Rough figures, taken from calculations and perturbed at random

monoclinic HfO2, substitutional Lu on the Hf sublattice paired with a Mg atom occupying a Hf site | approximate HSE06 (remark: the host may rearrange around Lu_Hf–Mg_Hf(+2); the host may rearrange around Mg_Hf(+2)) | binding energy (positive if they attract) (Fermi level at the host's own trapped hole's level): 0.3 eV
α-Al2O3, C_O-Cu_i complex | approximate HSE06 (remark: a level of C_O–Cu_i may be missing) | binding energy (positive if they attract) (C_O(-2) + Cu_i(+1) → C_O–Cu_i(-1)): 2.15 eV